Machine-learning estimates, not calculations

We ran ML-estimated HSE06 hybrid DFT on Al on Si's site next to Sn on C's site in 3C-SiC (F-43m) (remark: shallow levels aren't counted) and found that its ε(0/+1) − Ev is 0.91 eV.

We ran surrogate HSE06 hybrid DFT on a nearest-neighbor Ga_Si–Fe_Si pair in α-quartz silicon dioxide (P3221) and found that its E_bind for Fermi energy at the valence band edge (positive means attraction) is 0.46 eV.

We ran estimated HSE06 hybrid DFT on W on Hf's site next to Zr on Hf's site in HfO2 (Pca21) and found that its E_bind for (W_Hf–Zr_Hf)⁻³ formed from W_Hf⁻³ + Zr_Hf⁰ (positive means attraction) is 0.14 eV.

We ran ML-HSE06 hybrid DFT on a nearest-neighbor W_Zr–Cl_O pair in m-zirconium oxide (remark: shallow levels aren't counted) and found that its ε(-2/-1) − Ev is 5 eV.